Source of all values: a machine-learned model estimating the named method's output, not calculations or measurements. Some random noise has been added.

The total binding energy (neutral cluster relative to all its separate neutral parts, positive if bound) that ML-estimated HSE06 assigns to a complex of one vacancy and two S and one As on adjoining lattice sites in diamond cubic elemental silicon (Fd-3m, No. 227) is about 7.4 eV.
As for interstitial Cu held at a vacancy with two Bi on neighbouring lattice sites in silicon-I, the trap binding energy (last interstitial only, all species neutral, positive if trapped) with ML-estimated HSE06 comes out at about 2.53 eV.
This section concerns Ba on Ge's site next to interstitial C in zinc-blende SiGe (F-43m, an ordered alloy), whose E_bind for neutral defects (positive if bound) in ML-estimated HSE06 is 1.80 eV.
System: Mg_Ge–Ba_Ge in zinc blende Si0.5Ge0.5 (ordered mixed crystal); functional: ML-estimated HSE06; pair binding energy (isolated defects minus complex) for neutral pair from neutral constituents: about 2.0 eV.
The ML-estimated HSE06 value of the E_bind (energy cost of separating the pair) for neutral pair from neutral constituents for B_i–Na_i in Si (elemental silicon) is 1.8 eV.
This section concerns Au on Si's site next to Pd on Ge's site in zinc-blende SiGe (F-43m, an ordered alloy), whose Eb (neutral pair from neutral constituents, energy released on pairing) in ML-estimated HSE06 is 0.8 eV.
In ML-estimated HSE06, the binding energy (positive if they attract) (between neutral defects) associated with a defect pair of substitutional Mn on the Ge site and interstitial Mn in zincblende Si0.5Ge0.5 (compositionally ordered alloy) is 2.2 eV.
Checked the ML-estimated HSE06 incremental interstitial binding energy for the complex formed when the Cu_i defect joins a single GaV defect in diamond cubic Si (remark: all defects neutral) and got 3.71 eV.
The value we adopt for the ML-estimated HSE06 total binding energy (fully separated minus clustered, neutral charge states throughout) of the Be3MgV cluster in diamond cubic elemental silicon (No. 227) is 5.8 eV.
The ML-estimated HSE06 number for the pairing energy (energy released on pairing) for neutral pair from neutral constituents of Si-site Cd adjacent to Si-site Au in zinc-blende SiGe (an ordered alloy) is 0.7 eV.
For a vacancy whose nearest neighbours include two N and two As in silicon-I, the total binding energy (neutral cluster relative to all its separate neutral parts, positive if bound) at the ML-estimated HSE06 level of theory is 8.4 eV.
For an extra Li atom between lattice sites bound to the vacancy-centred Sb3V cluster in silicon-I, we find the ML-estimated HSE06 interstitial trapping energy (energy before capture minus energy after, neutral charge states throughout) to be 1.44 eV.
In this work, the binding energy Eb (positive if bound) for neutral pair from neutral constituents for the nickel–copper complex (Ni_{Ge}–Cuᵢ) in diamond-cubic Ge (Fd3̄m) at the ML-estimated HSE06 level is 1.22 eV.
